Estimates, from a fitted model

# ML-estimated shear modulus [GPa]; ML-estimated Debye temperature θ_D [kelvins]
Ti₂AlC₀.₆₇N₀.₃₃ is 119 710
BaMgGe₂O₆ is 44.8 410
VBa2Se2BrO8 is 20.0 260
Zn₄Mn₂Ge₃ is 52 350
TiC0.9506Os0.0194 is 193 900
TaFeI7 is 7.7 110
TlPS₂ is 9.4 160
FeSc₃O₆ [R3̄] is 81 630